UMnSi [Pnma] by ML-r2SCAN meta-GGA => real part of the dielectric function at 633 nm 3
La2Sb2Br [P6_3/mmc] by ML-r2SCAN+rVV10 => real part of the dielectric function at 633 nm 9
TmAs [Fm-3m] by ML-r2SCAN+rVV10 => real part of the dielectric function at 633 nm 9
NbPdP2 [Pnma] by ML-r2SCAN meta-GGA => real part of the dielectric function at 633 nm 5
CaRhGe3 [P6_3/mmc] by ML-r2SCAN meta-GGA => real part of the dielectric function at 633 nm 5
Ba6P2ON [Fm-3m] by ML-r2SCAN+rVV10 => real part of the dielectric function at 633 nm 7
CsNpS3 [Pm-3m] by ML-r2SCAN+rVV10 => real part of the dielectric function at 633 nm 5
Y4As3Sn [Pmmm] by ML-r2SCAN+rVV10 => real part of the dielectric function at 633 nm 6
YNi3Si2 [Imma] by ML-r2SCAN meta-GGA => real part of the dielectric function at 633 nm 1
La3Ni2Ge3 [C2/m] by ML-r2SCAN meta-GGA => real part of the dielectric function at 633 nm 3
RhGeTe4 [C2/m] by ML-r2SCAN meta-GGA => real part of the dielectric function at 633 nm -3
ScCa2S [Pnma] by ML-r2SCAN meta-GGA => real part of the dielectric function at 633 nm -3